Approximate values from a learned model for materials that may not exist.

crystal & symmetry & functional & m_h* [mₑ] \\
\hline
Cs2PdSeI4Br3 & I-4 & ML-r2SCAN+rVV10 & 1.21 \\
Pt2Br3F5 & Cmc2_1, orthorhombic & ML-r2SCAN+rVV10 & 4.2 \\
sodium strontium aluminum phosphide (NaSr2AlP3) & C2/m, monoclinic & ML-r2SCAN meta-GGA & 0.77 \\
AuAsSe & P2_1/c, monoclinic & ML-r2SCAN+rVV10 & 0.48 \\
Ge17H13F3O2S & P1 & ML-r2SCAN+rVV10 & 1.84 \\
Mg4Te3O & Pmn2_1, orthorhombic & ML-r2SCAN+rVV10 & 1.04 \\
strontium manganese vanadium oxide (Sr2MnVO6) & I4/m, tetragonal & ML-r2SCAN+U & 1.28 \\
KFe2PdBr8 & Cm & ML-r2SCAN+U+rVV10 & 3.9 \\
rubidium copper silver selenide (Rb4CuAgSe2) & C2/m, monoclinic & ML-r2SCAN+rVV10 & 3.8 \\
Cu2CdSiS4 & Pc & ML-r2SCAN meta-GGA & 1.64 \\
strontium silver gallium oxide (Sr7AgGa5O15) & P31c, trigonal & ML-r2SCAN+rVV10 & 12.3 \\
GeP4Se7 & P-3m1, trigonal & ML-r2SCAN+rVV10 & 0.37 \\
C21H21VO & C2/m, monoclinic & ML-r2SCAN+rVV10 & 14.5 \\
InBrCl2 & C2/m, monoclinic & ML-r2SCAN+rVV10 & 2.40 \\
sodium zinc sulfide (Na2Zn11S12) & P4_332, cubic & ML-r2SCAN meta-GGA & 1.44 \\
K2ZnCoF6 & P4/mmm & ML-r2SCAN+U & 14.8 \\